Machine-learning estimates, not calculations

Calculations on fcc gold(110) on top of tetragonal SrNb4O6(001) with ML-estimated r2SCAN+rVV10 yield a work of separation of 1.78 J/m². With ML-estimated r2SCAN+rVV10, we obtain for Fm-3m ZrC(100) on Pnnm FeSe2(010) (remark: this method failed a lab check: work of separation) a work of separation of 0.92 J/m². With ML-estimated r2SCAN+rVV10, we obtain for monoclinic hafnium tritelluride (001) on top of L10 platinum manganese (001) a work of separation of 1.96 J/m². With ML-estimated r2SCAN+rVV10, we obtain for monoclinic tantalum diantimonide (10-1) on top of rhombohedral bismuth(01-12) a work of separation of 0.54 J/m². With ML-estimated r2SCAN+rVV10, we obtain for F-43m YNiSb(110) on Pnma Bi2S3(100) a work of separation of 1.41 J/m². With ML-estimated r2SCAN+rVV10, we obtain for tetragonal Ba2ZnN2(001) on top of orthorhombic ruthenium diantimonide (101) a work of separation of 0.94 J/m². Calculations on WC-type molybdenum phosphide (10-10) on top of wurtz-stannite Cu2HgSiSe4(010) with ML-estimated r2SCAN+rVV10 (remark: this method failed a lab check: work of separation) yield a work of separation of 0.86 J/m². With ML-estimated r2SCAN+rVV10, we obtain for Fm-3m Ag(111) on I41/a CaMoO4(101) (remark: this method failed a lab check: work of separation) a work of separation of 0.57 J/m².